{"compound": "MgBeGe2As4", "space_group": "#82", "system": "C-on-As substitution (C_As)", "method": "ML-DD-RSH-CAM", "remark": "further charges may be stable", "(0/-1) acceptor level above the valence band [eV]": 0.0}
{"compound": "Th3V8As4Se12O24", "space_group": "#4", "system": "O monovacancy (v_O)", "method": "ML-DD-RSH-CAM", "remark": "further charges may be stable", "(0/-1) acceptor level above the valence band [eV]": 1.8}
{"compound": "Ba3Te5S", "space_group": "P1", "system": "N on S's site", "method": "ML-HSE06", "remark": "further charges may be stable", "(0/-1) acceptor level above the valence band [eV]": 0.4}
{"compound": "Cu3GaAl2Se6", "space_group": "C2", "system": "Cr on Al's site", "method": "ML-HSE06", "remark": "further charges may be stable", "(0/-1) acceptor level above the valence band [eV]": 0.9}
{"compound": "ZnHg3Se4", "space_group": "#215", "system": "Th-on-Zn substitution (Th_Zn)", "method": "ML-r²SCAN with HSE06 band edges", "remark": "further charges may be stable", "(0/-1) acceptor level above the valence band [eV]": 1.0}
{"compound": "C20H18F8I2N4O2", "space_group": "#2", "system": "F monovacancy (V_F)", "method": "ML-r²SCAN+rVV10 with HSE06 band edges", "remark": "further charges may be stable", "(0/-1) acceptor level above the valence band [eV]": 3.0}
{"compound": "BaSrC3", "space_group": "#12", "system": "Li-on-Sr substitution (Li_Sr)", "method": "ML-HSE06", "remark": "further charges may be stable", "(0/-1) acceptor level above the valence band [eV]": 0.2}
{"compound": "AgZn2AlTe4", "space_group": "I-42m", "system": "Li on Zn's site", "method": "ML-r²SCAN+rVV10 with HSE06 band edges", "remark": "further charges may be stable", "(0/-1) acceptor level above the valence band [eV]": 0.0}
{"compound": "RbScTe2", "space_group": "#166", "system": "Sc monovacancy (V_Sc)", "method": "ML-r²SCAN+rVV10 with HSE06 band edges", "remark": "further charges may be stable", "(0/-1) acceptor level above the valence band [eV]": 0.2}
{"compound": "C13H10CuN2O6", "space_group": "P-1", "system": "Cl on O's site", "method": "ML-r²SCAN+rVV10 with HSE06 band edges", "remark": "further charges may be stable", "(0/-1) acceptor level above the valence band [eV]": 3.2}
{"compound": "barium phosphide", "space_group": "#206", "system": "P self-interstitial (P_i)", "method": "ML-HSE06", "remark": "further charges may be stable", "(0/-1) acceptor level above the valence band [eV]": 1.0}
{"compound": "K2HfTe3O12", "space_group": "R-3m", "system": "Ta on K's site", "method": "ML-r²SCAN+rVV10 with HSE06 band edges", "remark": "further charges may be stable", "(0/-1) acceptor level above the valence band [eV]": 3.3}
{"compound": "ZnInGaO4", "space_group": "R3m", "system": "N on O's site", "method": "ML-HSE06", "remark": "further charges may be stable", "(0/-1) acceptor level above the valence band [eV]": 2.3}
{"compound": "HgGeO3", "space_group": "#61", "system": "Hg monovacancy (V_Hg)", "method": "ML-HSE06", "remark": "further charges may be stable", "(0/-1) acceptor level above the valence band [eV]": 1.1}
{"compound": "Ag3NbSe2S2", "space_group": "#35", "system": "H in an interstitial position (H_i)", "method": "ML-HSE06", "remark": "further charges may be stable", "(0/-1) acceptor level above the valence band [eV]": 1.5}
{"compound": "AgCuCdSiTe4", "space_group": "#82", "system": "N-on-Te substitution (N_Te)", "method": "ML-HSE06", "remark": "further charges may be stable", "(0/-1) acceptor level above the valence band [eV]": 0.0}
{"compound": "cuprous oxide", "space_group": "#224", "system": "Cl-on-O substitution (Cl_O)", "method": "ML-r²SCAN with HSE06 band edges", "remark": "further charges may be stable", "(0/-1) acceptor level above the valence band [eV]": 1.2}
{"compound": "Rb2ZnH4", "space_group": "#62", "system": "Li-on-Zn substitution (Li_Zn)", "method": "ML-HSE06", "remark": "further charges may be stable", "(0/-1) acceptor level above the valence band [eV]": 1.5}
{"compound": "Y2Al4Te6Se3", "space_group": "#9", "system": "Al monovacancy (V_Al)", "method": "ML-r²SCAN+rVV10 with HSE06 band edges", "remark": "further charges may be stable", "(0/-1) acceptor level above the valence band [eV]": 0.7}
{"compound": "BaMo4O8(PO4)2", "space_group": "#121", "system": "Sb-on-Mo substitution (Sb_Mo)", "method": "ML-HSE06", "remark": "further charges may be stable", "(0/-1) acceptor level above the valence band [eV]": 2.1}
{"compound": "WPdSe4", "space_group": "Cmm2", "system": "Se vacancy", "method": "ML-HSE06", "remark": "further charges may be stable", "(0/-1) acceptor level above the valence band [eV]": 1.0}
{"compound": "BaSrY4O8", "space_group": "Pmc21", "system": "I on O's site", "method": "ML-HSE06", "remark": "further charges may be stable", "(0/-1) acceptor level above the valence band [eV]": 4.9}
{"compound": "CsHoCdTe3", "space_group": "Cmcm", "system": "Zr on Ho's site", "method": "ML-HSE06", "remark": "further charges may be stable; 4f levels left out", "(0/-1) acceptor level above the valence band [eV]": 2.0}
{"compound": "Mg3ZnRh8O16", "space_group": "#227", "system": "Co-on-Zn substitution (Co_Zn)", "method": "ML-HSE06", "remark": "further charges may be stable", "(0/-1) acceptor level above the valence band [eV]": 2.7}
{"compound": "Na2Al2TeS3", "space_group": "#5", "system": "S monovacancy (V_S)", "method": "ML-DD-RSH-CAM", "remark": "further charges may be stable", "(0/-1) acceptor level above the valence band [eV]": 4.0}
{"compound": "BeAl2S4", "space_group": "#227", "system": "N-on-S substitution (N_S)", "method": "ML-HSE06", "remark": "further charges may be stable", "(0/-1) acceptor level above the valence band [eV]": 0.5}
{"compound": "C6H4CsNNi3", "space_group": "C2", "system": "Cs vacancy", "method": "ML-r²SCAN+rVV10 with HSE06 band edges", "remark": "further charges may be stable", "(0/-1) acceptor level above the valence band [eV]": 0.6}
{"compound": "In7GaP8", "space_group": "#216", "system": "Ag-on-Ga substitution (Ag_Ga)", "method": "ML-r²SCAN+rVV10 with HSE06 band edges", "remark": "further charges may be stable", "(0/-1) acceptor level above the valence band [eV]": 0.3}
{"compound": "BiSb3O9", "space_group": "P21/m", "system": "Si on Sb's site", "method": "ML-HSE06", "remark": "further charges may be stable", "(0/-1) acceptor level above the valence band [eV]": 0.9}
{"compound": "yttrium oxide", "space_group": "#206", "system": "La-on-Y substitution (La_Y)", "method": "ML-PBE0", "remark": "further charges may be stable", "(0/-1) acceptor level above the valence band [eV]": 5.8}
{"compound": "ullmannite-type BiIrTe", "system": "Si-on-Bi substitution (Si_Bi)", "method": "ML-r²SCAN with HSE06 band edges", "remark": "further charges may be stable", "(0/-1) acceptor level above the valence band [eV]": 0.1}
{"compound": "Ba8MnNi16Ge7O32", "space_group": "#152", "system": "Ge-on-Ni antisite defect (Ge_Ni)", "method": "ML-r²SCAN with HSE06 band edges", "remark": "further charges may be stable", "(0/-1) acceptor level above the valence band [eV]": 2.3}